These calculated values have been blurred a little, so none is exact

compound & space group & system & theory & remark & result \\
\hline
diamond cubic Si & Fd-3m & Sn_Si-Fe_i pair & approximate HSE06 & - & binding energy (positive if they attract) (between neutral defects) -0.4 eV \\
InGaZnO4 & P2/m & Al on Ga's site next to a vacancy of Ga, an ordered alloy & approximate HSE06 & the host may rearrange around Al_Ga–v_Ga(0); Al_Ga–v_Ga can rearrange into a lower defect; the host may rearrange around v_Ga(0); v_Ga can rearrange into a lower defect & energy gain upon Al_Ga(0) + v_Ga(0) → Al_Ga–v_Ga(0) 0.17 eV \\
C & Fd-3m & first-neighbour pair formed by the As_C substitutional defect and one Si atom in place of a host C atom & approximate HSE06 & - & binding energy (positive if they attract) (between neutral defects) -1.41 eV \\
h-BN & P63/mmc & O_N substitutional defect paired with one H atom in an interstitial position at nearest-neighbour distance & approximate HSE06 & - & binding energy (positive if they attract) (Fermi level at mid-gap) 1.41 eV \\
β-Si3N4 & - & single P atom replacing Si directly beside the Ge_Si substitutional defect & approximate HSE06 & - & energy lowering upon pairing, Ge_Si(0) + P_Si(+1) → Ge_Si–P_Si(+1) 0.36 eV \\
wurtzite GaN & - & calcium replacing a gallium atom paired with fluorine at a nitrogen site & approximate HSE06 & - & E_B (neutral) 3.67 eV \\
Si2N2O & Cmc21 & nearest-neighbor pair of a vacant Si site and the N vacancy & approximate HSE06 & v_N–v_Si(-1) can rearrange into a lower defect; v_N–v_Si can rearrange into a lower defect; v_N can rearrange into a lower defect; the host may rearrange around v_Si(-2); v_Si can rearrange into a lower defect & binding energy (positive if they attract) (v_N(+1) + v_Si(-2) → v_N–v_Si(-1)) 4.84 eV \\
4H-SiC & - & Cl at a C site beside B on the C site & approximate HSE06 & - & neutral complex dissociation energy 2.8 eV \\
Hf0.5Zr0.5O2 in hafnia's polar orthorhombic form, with Hf and Zr in alternate (001) planes & - & nearest-neighbour configuration of one Ta atom in place of a host Hf atom and a single La atom replacing Hf & approximate HSE06 & - & energy released by the reaction La_Hf(-1) + Ta_Hf(-1) → La_Hf–Ta_Hf(-2) 0.09 eV \\
germanium & - & Si on the Ge sublattice and the Si-on-Ge substitution side by side & approximate HSE06 & - & binding energy for E_F pinned at mid-gap 0 eV \\
HfO2 & Pca21 & Y-on-Hf substitution and substitutional Ta on the Hf site side by side & approximate HSE06 & some electrons of Ta_Hf–Y_Hf(-4) may be the host's own; some electrons of Ta_Hf(-3) may be the host's own & binding energy for Ta_Hf(-3) + Y_Hf(-1) → Ta_Hf–Y_Hf(-4) -0.2 eV \\
monoclinic ZrO2 & - & Ta_Zr-V_Zr complex & approximate HSE06 & the host may rearrange around Ta_Zr–v_Zr(+1); the host may rearrange around v_Zr(0); v_Zr can rearrange into a lower defect & binding energy at E_F = the host's own trapped hole's level 0.34 eV \\
zinc-blende SiGe & F-43m & C_Si-Sn_Ge pair, an ordered alloy & approximate HSE06 & C_Si–Sn_Ge(0) can rearrange into a lower defect; C_Si(0) can rearrange into a lower defect; Sn_Ge(0) can rearrange into a lower defect & complex binding energy with E_F at the conduction band's bottom 0.3 eV \\
B4 ZnO & - & F occupying one O site with substitutional Cu on the Zn site as its nearest neighbour & approximate HSE06 & - & energy lowering upon pairing, Cu_Zn(0) + F_O(+1) + e⁻ → Cu_Zn–F_O(0) 1.33 eV \\
HfSiO4 & I41/amd & La_Hf-V_O pair & approximate HSE06 & - & fixed-charge binding energy for La_Hf(-1) + v_O(+2) → La_Hf–v_O(+1) 1.75 eV \\
α-Al2O3 & - & nearest-neighbour pair of a single La atom replacing Al and one F atom in place of a host O atom & approximate HSE06 & - & reaction energy gain for F_O(-1) + La_Al(0) → F_O–La_Al(-1) 1.51 eV \\